Approximate values: calculated results with some random noise added.

If approximate r²SCAN+rVV10 with HSE06 band edges is used for I41/a BaWO4(001) on Cmc21 Rb2Se3(010), the resulting valence offset (film less substrate) is -4.30 eV.
The short answer is that the approximate r²SCAN+rVV10 with HSE06 band edges valence offset (film less substrate) for BiOBr(001) (P4/nmm)/VFeSb(110) (F$\bar{4}$3m) is about -2.58 eV.
Turning to I4/mmm Bi2O2Se(103) on Pnma Sb2Se3(101), the approximate r²SCAN+rVV10 with HSE06 band edges valence offset (film less substrate) amounts to about -0.63 eV.
The valence offset (film less substrate) that approximate r²SCAN+rVV10 with HSE06 band edges assigns to GeTe(100) (Fm$\bar{3}$m)/BiSe$_2$(100) (C2/m) is about 1.14 eV.
The predicted valence offset (film less substrate) for ZnAl$_2$Se$_4$(100) (I$\bar{4}$)/InN(10$\bar{1}$0) (P6$_3$mc), using approximate r²SCAN+rVV10 with HSE06 band edges, is 0.20 eV.
Estimated valence offset (film less substrate) for I-43d Bi4Ge3O12(110) on Ama2 Sr2GeSe4(100) (approximate r²SCAN+rVV10 with HSE06 band edges): -0.76 eV.
We consider CaTe(100) (Fm$\bar{3}$m)/YF$_3$(010) (Pnma), for which the approximate r²SCAN+rVV10 with HSE06 band edges valence offset (film less substrate) is about 6.27 eV.
